compound	symmetry	case	method	remark	result
ML phosphorene in contact with Rh (110)	-	-	ML-r2SCAN+rVV10	-	ideal work of separation (unrelaxed) 5.0 J m⁻²
NiCoB2	Amm2	(010)-oriented surface	an ML model of the study of adsorption in HSE06+D4 (starting from r2SCAN's structures)	-	ΔE_H* (HSE06+D4) -0.5 eV
MnCa2AsO6	P2_1/m	(10-2)-oriented surface	ML-r2SCAN+U	-	valence band maximum below the vacuum level 5.1 eV
ZnO (10-10)–PdSn3 interface	-	-	ML-r2SCAN	-	energy per unit interface area 0.9 J m⁻²
CrGaNiO4	Imma	neutral Cr vacancy defect (v_Cr), under chromium-rich conditions	ML-r2SCAN	-	E_form 7.4 eV
tantalum bismuth titanium oxide glass (Bi/(Ta+Bi+Ti) = 0.26, Ti/(Ta+Bi+Ti) = 0.14)	-	-	ML-r2SCAN+rVV10	a learned potential made the glass	density 7.6 g/cm3
P4/mbm Nb3Si2(110) on Pm-3m SrTiO3(110)	-	-	ML-r2SCAN+rVV10 with HSE06 band edges	this method failed a lab check	electron Schottky barrier 0.1 eV
Pt2La2O5	P4_2/m	N atom occupying an O lattice site (N_O)	an ML model of the study of a defect (r2SCAN, against HSE06's band edges)	further charges may be stable	defect formation energy at mid-gap under the most favorable growth conditions 2.6 eV
Al2GeS	I-42d	temperature: 300	ML-r2SCAN+rVV10	-	lattice contribution to the thermal conductivity at 300 K (directional average, single isotope per element, r2SCAN + BTE) 20 W/m-K
amorphous Mo71B29	-	-	ML-r2SCAN	a learned potential made the glass	ΔE_form 0.0 eV/atom
AlGaN2 (000-1)–RhSn2 interface	-	-	ML-r2SCAN	-	energy per unit interface area 2.1 J m⁻²
Bi2Se3 (0001) (R-3m)/Si (100) (Fd-3m) stack	-	-	ML-r2SCAN+rVV10	this method failed a lab check	work of interfacial separation 1.0 J m⁻²
Rh (rhodium)	-	dilute V dopant	ML-r2SCAN	-	E_sol relative to the pure solute element -1.7 eV
Co14FeNi	P4/mmm	-	ML-r2SCAN	-	ħω_p 6.6 eV
VB (vanadium monoboride)	Cmcm	(010)-oriented surface	ML-PBEsol	-	surface formation energy 3.8 J m⁻²
Ta5B6 on AlGaN2(000-1)	-	-	ML-r2SCAN with HSE06 band edges	this method failed a lab check	electron Schottky barrier 1.5 eV